Approximate values from a learned model for possibly hypothetical materials (not first-principles results)

Calculations on La3AuMn2 (P4/mmm) with ML-DFT-r2SCAN yield an estimated band gap of 0.00 eV.
With ML-TASK, we obtain for KCr3Si2O9 (P6_3/mmc) an estimated band gap of 3.08 eV.